Estimated by a model fitted to DFT

## YGa2(10-11) (P6/mmm) grown on antimony telluride (0001) (R-3m)
ML-estimated r2SCAN+rVV10 results
remark: this method failed a lab check: work of separation
work of separation (WoS): 0.76 J/m2

## Cmc21 K2S3(100) on P2/c ScNbO4(110)
ML-estimated r2SCAN+rVV10 results
work of separation (WoS): 0.57 J/m2

## Zr5Ge3(10-10) (P63/mcm) grown on palladium(100) (Fm-3m)
ML-estimated r2SCAN+rVV10 results
work of separation (WoS): 4.96 J/m2

## germanium(100) (Fd-3m) grown on silver tetrafluoroaurate (100) (I4/mcm)
ML-estimated r2SCAN+rVV10 results
work of separation (WoS): 2.28 J/m2

## Ni3Ge(100) (Pm-3m) grown on magnesium indium sulfide (100) (Fd-3m)
ML-estimated r2SCAN+rVV10 results
remark: this method failed a lab check: work of separation
work of separation (WoS): 2.6 J/m2

## titanium aluminide (110) (P4/mmm) grown on Sr3P4(110) (Fdd2)
ML-estimated r2SCAN+rVV10 results
remark: this method failed a lab check: work of separation
work of separation (WoS): 1.43 J/m2

## lanthanum(110) (Fm-3m) grown on BaNbO3(100) (Pm-3m)
ML-estimated r2SCAN+rVV10 results
work of separation (WoS): 2.65 J/m2

## TiN(001) on MgCO3(10−14) (calcite structure)
ML-estimated r2SCAN+rVV10 results
remark: this method failed a lab check: a work of adhesion's change between two substrates
interfacial cleavage energy: 0.63 J/m2

## barium calcium tungstate (112) (I4/m) grown on RbHoO2(0001) (R-3m)
ML-estimated r2SCAN+rVV10 results
work of separation (WoS): 0.25 J/m2

## Pd3Sn(100) (Pm-3m) grown on LuMg(110) (Pm-3m)
ML-estimated r2SCAN+rVV10 results
work of separation (WoS): 4.09 J/m2

## yttrium dihydride (111) (Fm-3m) grown on calcium orthostannate (010) (Pbam)
ML-estimated r2SCAN+rVV10 results
remark: this method failed a lab check: work of separation
work of separation (WoS): 2.33 J/m2

## zirconia(100) (Pca21) grown on Cd2GeAs4(001) (Pnma)
ML-estimated r2SCAN+rVV10 results
work of separation (WoS): 0.63 J/m2

## Si3Ge(110) (P-4m2) [diamond structure (100)] grown on lanthanum tantalate (100) (P21/c)
ML-estimated r2SCAN+rVV10 results
work of separation (WoS): 1.3 J/m2

## TaN-terminated ditantalum nitride (−12−11) covered by Al3Sc(111)
ML-estimated r2SCAN+rVV10 results
remark: this method has passed no lab check, and failed one on pairs that react
interfacial cleavage energy: 3.09 J/m2

## niobium phosphide (001) (I41md) grown on TaRu(101) (P4/mmm)
ML-estimated r2SCAN+rVV10 results
work of separation (WoS): 4.27 J/m2

## diplatinum silicide (101) (I4/mmm) grown on nickel monoboride (111) (Cmcm)
ML-estimated r2SCAN+rVV10 results
work of separation (WoS): 2.61 J/m2